Estimates, from a fitted model

The ML-estimated total thermal conductivity of monoclinic BaCa(ScO₃)F (Cm) at room temperature is 2.2 W/m·K.

The ML-estimated total thermal conductivity of KNa3AsH3S5 at room temperature is 1.0 W/m·K.

The ML-estimated total thermal conductivity of BaLiAs at room temperature is 1.9 W/m·K.

The ML-estimated total thermal conductivity of Cu₀.₈₄₄₈Tl₀.₀₃₅₂Ag₀.₁InTe₂ at room temperature is 1.3 W/m·K.

The ML-estimated total thermal conductivity of Ag2FeSiSe4 at room temperature is 0.42 W/m·K.

The ML-estimated total thermal conductivity of HfNiGa at room temperature is 8.0 W/m·K.

The ML-estimated total thermal conductivity of NaSb2Ga3Se2 (P-4m2) at room temperature is 4.3 W/m·K.

The ML-estimated total thermal conductivity of Sr6Hg3MoWSe13 at room temperature is 0.34 W/m·K.